Machine-learning estimates, not calculations

alpha-quartz silicon dioxide (space group P3221), Cu(i)-Te(O) pair by surrogate DFT-HSE06 (remark: shallow levels aren't counted) -> ε(+2/+1) − Ev 1.25 eV
gallium(III) nitride, Fe(i)-As(N) pair by estimated DFT-HSE06 (remark: shallow levels aren't counted) -> ε(+2/+1) − Ev 1.12 eV
monoclinic zirconium oxide (space group P21/c), Co(i)-N(O) pair by ML-DFT-HSE06 (remark: shallow levels aren't counted) -> ε(+7/+6) − Ev 0.58 eV
HfZrO4 (space group Pc), Zn on Hf's site next to interstitial Na, an ordered alloy by surrogate DFT-HSE06 (remark: shallow levels aren't counted) -> ε(0/-1) − Ev 0.95 eV
4H-SiC (space group P63mc), Ga on C's site next to interstitial vanadium (V, which isn't a vacancy) by estimated DFT-HSE06 (remark: shallow levels aren't counted) -> ε(+2/+1) − Ev 1.21 eV